Machine-learning estimates, not calculations

According to estimated HSE06, a nearest-neighbor pair of Si at a Hf site and Cu on the Hf site in monoclinic HfO2 (remark: shallow levels aren't counted) has a transition level above valence band (+2/+1) of 0.26 eV. According to ML-estimated r2SCAN, B migration by the interstitial mechanism in GeO2 [P3121] (α-quartz, charge +3) has a kinetic barrier to long-range diffusion of 0.82 eV.